Estimates, from a fitted model

# ML-estimated elastic constant c11 [gigapascals]; ML-estimated melting point T_m [K]
Ge7W3 320 1741
Co0.92Fe0.08 250 1640
Fe0.94O0.5S0.5 160 1438
Fe3P5.6Se1.4 [Im-3m, #229] 280 1388
Na2PdCl6 (sodium hexachloropalladate) [Fm-3m, #225] 26 618
Ir0.4Cr0.6O2 360 1687
Al4GaSb5 90 1148
Al0.44Pt3.56 350 1859